Machine-learning estimates, not calculations

CdTe [F-43m], Se migration by the vacancy mechanism, zinc-blende, on Te's site, paired with a vacancy of Te, charge 0 | surrogate hybrid DFT (HSE06) | migration barrier 1.71 eV
diamond-cubic carbon [Fd-3m], migration of the Ni interstitial, 1+ charge state | ML-estimated hybrid DFT (HSE06) | migration barrier 0.48 eV